Surrogate-model predictions

cubic PaAs (100)/rhombohedral PdCoO2 (01-15) interface / ML-predicted r²SCAN+rVV10 / interfacial work of separation 3.32 J m-2
hexagonal tungsten mononitride (0001)/hexagonal SrAg5 (0001) interface / ML-predicted r²SCAN+rVV10 / interfacial work of separation 3.26 J m-2
cubic nickel disilicide (111)/orthorhombic Hf3AlN (021) interface / ML-predicted r²SCAN+rVV10 / interfacial work of separation 3.29 J m-2
P63/mmc Ti2InN(0001) on P63/mmc AuSn(0001) / ML-predicted r²SCAN+rVV10 / interfacial work of separation 3.63 J m-2